ML-r2SCAN+rVV10 with HSE06 band edges predicts that perovskite SrBiO₃(10-1) on an orthorhombic SiSe₂(010) substrate has a VBO (SrBiO₃ relative to SiSe₂) of 1.4 eV.
ML-r2SCAN+rVV10 with HSE06 band edges predicts that P-3m1 CaCd2As2(0001) on P63/mmc MoTe2(0001) has a VBO (CaCd₂As₂ relative to MoTe₂) of 0.9 eV.
ML-r2SCAN+rVV10 with HSE06 band edges predicts that half-Heusler YPtSb(110) on a tetragonal HgCdTe₂(001) [zincblende (100)] substrate has a VBO (YPtSb relative to HgCdTe₂) of 1.0 eV.
ML-r2SCAN+rVV10 with HSE06 band edges gives chalcopyrite AgInTe₂(110) on a tetragonal Sr₂TiO₄(001) substrate a VBO (AgInTe₂ relative to Sr₂TiO₄) of 1.8 eV.
ML-r2SCAN+rVV10 with HSE06 band edges predicts that Pmc21 AlInN2(100) [wurtzite (11-20)] on P63/mmc MoS2(0001) has a VBO (AlInN₂ relative to MoS₂) of -0.1 eV.
ML-r2SCAN+rVV10 with HSE06 band edges predicts that P-3m1 La2O2S(0001) on Pnma Sb2S3(100) has a VBO (La₂O₂S relative to Sb₂S₃) of -0.6 eV.
ML-r2SCAN+rVV10 with HSE06 band edges gives tetragonal BiOBr(001) on a cubic Si(110) substrate, fit 3 a VBO (BiOBr relative to Si) of -2.5 eV.
ML-r2SCAN+rVV10 with HSE06 band edges gives cubic Si(111) on an enargite Cu₃AsS₄(010) substrate a VBO (Si relative to Cu₃AsS₄) of -0.1 eV.